These calculated values have been blurred a little, so none is exact

approximate HSE06 run on CaF2, Si_int in charge state 0, fluorite-type finished: rate-limiting migration barrier (in all three dimensions) = 0.34 eV
approximate HSE06 run on 4H-SiC, P_C-V_C pair finished: defect-pair binding energy for P_C(+1) + v_C(0) → P_C–v_C(+1) = 0.69 eV
approximate r2SCAN run on TiO2, substitutional Hf on the Ti sublattice diffusing with a Ti vacancy [-4], anatase (remark: The r2SCAN search in 216 sites also met a path whose top is at only about 2.3 eV) finished: activation energy for migration (within the (1 0 -1) plane) = 2.33 eV
approximate HSE06 run on w-AlN, Hf_Al-Si_Al pair finished: transition level above valence band (+1/0) = 3.92 eV
approximate HSE06 run on 2H-WS2 in P63/mmc, substitutional Cl on the S sublattice next to a vacant W site finished: location of ε(0/-1) above the valence band edge = 0.21 eV
approximate HSE06 run on ferroelectric orthorhombic HfO2, Ta replacing a Hf atom paired with an Y_Hf substitution finished: binding energy (positive if they attract) (Ta_Hf(+1) + Y_Hf(-1) → Ta_Hf–Y_Hf(0)) = 0.43 eV
approximate HSE06 run on quartz-type GeO2, substitutional Si on the Ge site as a nearest neighbour of H at an interstitial site (remark: the host may rearrange around Si_Ge–H_i(-1)) finished: thermodynamic +1/-1 level above the valence band = 5.17 eV
approximate HSE06 run on zinc-blende SiGe, As_Si-H_i pair, an ordered alloy (remark: As_Si–H_i(0) can rearrange into a lower defect; As_Si–H_i can rearrange into a lower defect) finished: transition level for +2/0 relative to the VBM = 0.47 eV
approximate r2SCAN run on CdTe in F-43m, migration of interstitial gold, zinc-blende, charge +1 finished: migration enthalpy (in all three dimensions) = 0.95 eV
approximate HSE06 run on diamond-cubic Ge in Fd-3m, substitutional arsenic on the germanium sublattice next to an extra, interstitial hydrogen atom finished: pair binding energy for a Fermi level at the conduction band's bottom = 0.58 eV
approximate HSE06 run on wurtzite ZnO, vacancy on the Zn site finished: ε(-1/-2) referenced to the valence band edge = 1.23 eV
approximate HSE06 run on monoclinic Ga2O3, complex of carbon at an oxygen site and a Li_i interstitial (remark: C_O–Li_i(+5) may not be converged; the host may rearrange around C_O–Li_i(+5)) finished: complex binding energy for total charge +5 = -1.07 eV
approximate HSE06 run on silicon, Al_Si-Ga_Si pair finished: energy lowering upon pairing, Al_Si(-1) + Ga_Si(-1) → Al_Si–Ga_Si(-2) = -0.92 eV
approximate HSE06 run on baddeleyite (ZrO2), Ta occupying one Zr site and Ga substituting for Zr side by side (remark: some electrons of Ga_Zr–Ta_Zr(-3) may be the host's own) finished: binding energy of the pair in charge state -3 = 0.37 eV
approximate HSE06 run on corundum (Al2O3), C at a site normally held by O adjacent to Hf occupying one Al site (remark: C_O–Hf_Al(+7) may not be converged; the host may rearrange around C_O–Hf_Al(+7); C_O(+6) may not be converged) finished: energy gain upon C_O(+6) + Hf_Al(+1) → C_O–Hf_Al(+7) = -1.92 eV
approximate HSE06 run on cubic Sc2O3, vacancy on the Sc site beside Zr at a Sc site (remark: the host may rearrange around Zr_Sc–v_Sc(+1)) finished: association energy for Zr_Sc(+1) + v_Sc(0) → Zr_Sc–v_Sc(+1) = 0.53 eV
approximate HSE06 run on hexagonal La2O3, La vacancy immediately neighbouring the F_O substitutional defect (remark: the host may rearrange around F_O–v_La(+1); the host may rearrange around F_O–v_La(0); F_O–v_La can rearrange into a lower defect) finished: +1/0 thermodynamic level (from VBM) = 0.79 eV
approximate HSE06 run on crystalline InGaZnO4, with Ga and Zn ordered in rows, interstitial H directly beside the O interstitial finished: binding energy (positive if they attract) (H_i(+1) + O_i(-2) → H_i–O_i(-1)) = 1.67 eV
approximate HSE06 run on Hf0.5Zr0.5O2 in hafnia's polar orthorhombic form, with Hf and Zr in alternate (001) planes, nearest-neighbour configuration of Sc at a site normally held by Hf and substitutional W on the Hf site finished: stabilization energy of the pair in Sc_Hf(-1) + W_Hf(+1) → Sc_Hf–W_Hf(0) = 0.36 eV
approximate r2SCAN run on WSe2 in P63/mmc, La migration by the interstitial mechanism, bulk 2H, charge +3 (remark: r2SCAN's barrier changed by -0.38 eV from the smaller supercell to the larger, so it may not be converged in the cell's size) finished: rate-limiting migration barrier (within the (0 0 1) plane) = 1.16 eV
approximate HSE06 run on wurtzite GaN in P63mc, Al atom occupying a Ga site paired with Cd replacing a Ga atom finished: energy lowering upon pairing, Al_Ga(0) + Cd_Ga(-1) → Al_Ga–Cd_Ga(-1) = -0.11 eV
approximate HSE06 run on zinc-blende GaAs, 1NN complex of an extra Li atom between lattice sites with Si substituting for As finished: binding energy, neutral complex from neutral partners = 2.1 eV
approximate HSE06 run on bulk 2H-MoS2, tantalum substituting for molybdenum beside phosphorus on the sulfur site finished: binding energy of the -2 complex = -0.83 eV
approximate r2SCAN run on Si3N4 in P63/m, Ag migration by the interstitial mechanism, β-phase, charge +1 finished: migration enthalpy (along [0 0 1]) = 0.26 eV
approximate HSE06 run on bixbyite In2O3, nearest-neighbor pair of a missing O atom and N at an O site finished: E_B (neutral) = 1.81 eV
approximate HSE06 run on diamond, vacancy on the C site next to interstitial H finished: charge transition level (-1/-2) below the conduction band minimum = 0.59 eV
approximate r2SCAN run on rock-salt ZrN, Nb_Zr-V_Zr pair finished: activation energy for migration (in all three dimensions) = 3.7 eV
approximate HSE06 run on ZrSiO4 in I41/amd, H atom at an interstitial site finished: energy of the +1/-1 transition below the conduction band bottom = 1.5 eV
approximate HSE06 run on α-quartz SiO2, C-on-O substitution paired with substitutional Sn on the Si site at nearest-neighbour distance finished: binding energy at E_F = mid-gap = 0.62 eV
approximate HSE06 run on B1 MgO, N_O-Na_Mg pair finished: 0/-1 level relative to the VBM = 1.32 eV